TiAl(101) on AlGaAs₂(100) [zincblende (110)], coincidence cell 3 by ML-r²SCAN+rVV10 (remark: this method failed a lab check) => interfacial work of separation 1.9 J/m^2
P21/m Zn3Mo2O9(10-2) on Pm-3m SrTiO3(100) by ML-r²SCAN+rVV10 (remark: this method failed a lab check) => interfacial work of separation 1.1 J/m^2
Mg(0001) on CaMg₂Bi₂(0001) by ML-r²SCAN+rVV10 (remark: this method failed a lab check) => interfacial work of separation 0.7 J/m^2
CdZnTe₂(001) [zincblende (100)] on Sr₂NBr(101̄4) by ML-r²SCAN+rVV10 (remark: this method failed a lab check) => interfacial work of separation 0.8 J/m^2
ZrSiS(001) on HfMo₂(110) by ML-r²SCAN+rVV10 (remark: this method failed a lab check) => interfacial work of separation 2.5 J/m^2
PbTe(100) on tetragonal BaTiO₃(100) by ML-r²SCAN+rVV10 (remark: this method failed a lab check) => interfacial work of separation 0.6 J/m^2
tetragonal BaTiO₃(100) on SiB₃(100) by ML-r²SCAN+rVV10 (remark: this method failed a lab check) => interfacial work of separation 2.5 J/m^2
Nb₃B₂(100) on Si₂CN₄(100) by ML-r²SCAN+rVV10 (remark: this method failed a lab check) => interfacial work of separation 2.5 J/m^2
Pnma BaCO3(101) on P-6m2 WN(10-12) by ML-r²SCAN+rVV10 (remark: this method failed a lab check) => interfacial work of separation 1.4 J/m^2
hexagonal YSi₂(101̄0) on CsF(110) by ML-r²SCAN+rVV10 (remark: this method failed a lab check) => interfacial work of separation 0.5 J/m^2
Bi₄Se₃(0001) on KZnF₃(100) by ML-r²SCAN+rVV10 (remark: this method failed a lab check) => interfacial work of separation 0.4 J/m^2
P(010) on SrO(100) by ML-r²SCAN+rVV10 (remark: this method failed a lab check) => interfacial work of separation 0.4 J/m^2